Estimates, from a fitted model

Columns: ML-estimated average volume per atom [Å³]; ML-estimated bulk modulus [GPa]; ML-estimated Debye temperature Θ_D [K]
Sr2Fe2Ti4S13 21 47.3 302
Bi2DyAg 26 64 165
LiH6C4O6Cl0.9Br0.1 10.4 15.4 306
MoC2F6 13.3 16.8 254
triclinic C1.2V4.8H2F2IO (space group P-1) 12.5 68 360
Pb2RuMgO6 12.4 131 333
DyGa5.62Al0.08 19.1 73 299
AsFeSb 17.6 103 422
Mo2H7PC4BrO 12.4 17.8 255
Ta2Sr3Se9 26 42.7 177
orthorhombic ScAgCO3F2 (space group Pnma) 12.2 68 310
orthorhombic Mn2Ti2Y2LiO5 (space group Immm) 12.4 126 452
NaB6S4Br6Se8 24 15.3 167
K2Lu2Fe2TeO10 12.9 135 421
AgTaSe3 21 80 215
Pb2S2O3 18.7 39.4 193
trigonal GdRbK2P2O8 (space group P-3m1) 15.2 54 368
IrSn4Mg 22 88 266
triclinic AgHf5H10SIO2 (space group P-1) 11.9 72 289
monoclinic Bi(H2PO4)2·2H2O (space group P21/c) 10.3 33.0 334
Sr5Si2As6 28 47.4 264
YB5H7NO15 10.1 34.1 431
CuC10 9.3 125 742
Eu2Rb3I9 45 12.0 102
TbS2 20 89 316
Na2KI3O9 16.3 29.2 254
Sr0.425Ca0.075TaO3 13.0 146 429
Pt39AgIn2La3Na3 17.2 192 249
LiSiAu3 16.1 114 183
FeCaLiH2SF6 12.2 48.7 373
GaGeNaO4 14.0 57 366
TbAlS3 20 81 334